# Machine-learning estimates

ML-DFT (r2SCAN) gives Mg2O(PO4) (P-1) (at 300 K) a Λ_median of heat-carrying phonons of 18.4 nm. ML-r2SCAN+rVV10 predicts that the zinc palladium platinum selenide ZnPd10Pt2Se25 (F222, No. 22) has a vib. free energy (200 K) of 4.1 meV/atom. ML-r2SCAN+rVV10 gives Sc2AsS (R-3m, No. 166) a reflectance (λ = 650 nm) of 22.3 %. ML-DFT (r2SCAN) gives Li2Sb4O11 (R-3c, No. 167) a C12 of 93 GPa.